compound; theory; interface energy [J/m²]
Gd₅Si₃ on top of AlGaN₂(0001); ML-r2SCAN meta-GGA; 0.18
tungsten carbide on top of diamond(110); ML-r2SCAN meta-GGA; 5.07
Zr₃In on top of c-BN(001); ML-r2SCAN meta-GGA; 2.04
palladium diantimonide on top of gallium phosphide (001); ML-r2SCAN meta-GGA; 0.99
AuAl2 on 6H-SiC(000-1); ML-r2SCAN meta-GGA; 1.95
beryllium on top of cadmium sulfide (101̄0); ML-r2SCAN meta-GGA; 1.11
Ta₅Sb₄ on top of AlGaN₂(0001̄); ML-r2SCAN meta-GGA; 1.49
PtZn on CdSe(0001); ML-r2SCAN meta-GGA; 0.91
TaC on N-terminated diamond(001); ML-r2SCAN meta-GGA; 3.53
erbium bismuthide on top of Cd₂SeTe(001); ML-r2SCAN meta-GGA; -0.73
lanthanum tristannide on top of InGaAs₂(110); ML-r2SCAN meta-GGA; 0.14
NiAs on Ga2AsP(001); ML-r2SCAN meta-GGA; 0.96
Hf₅Si₃ on top of silicon(110), with Pt segregated at the interface; ML-r2SCAN meta-GGA; 0.33
tungsten on top of aluminum nitride (0001̄); ML-r2SCAN meta-GGA; 3.38
Yb3Ge5 on Cd2SeTe(110); ML-r2SCAN meta-GGA; -0.15
Nb₂AlC on top of AlGaN₂(0001̄); ML-r2SCAN meta-GGA; -1.01